Estimates, from a fitted model

Each compound, then its ML-estimated band gap energy [electronvolts]
B0.6Ga0.4N: 5.0
Ba2 Cs1 O10 Ta3: 3.6
Mn2 S7 Tl2: 1.6
Mn1 Pb4 S14 Sc6: 1.4
Sr0.39Eu0.61TiO3: 1.9
Na0.2K0.8Ag2PS4: 2.9
BaIn1.7Al0.3O4: 3.1
F6 H1 Ta1: 7.8